Machine-learning estimates, not calculations

Within ML-predicted r2SCAN+rVV10, I41md TaAs(103) on Fm-3m Rb2Se(110) (remark: this method failed a lab check: work of separation) is found to have a work of separation of 0.7 J/m^2.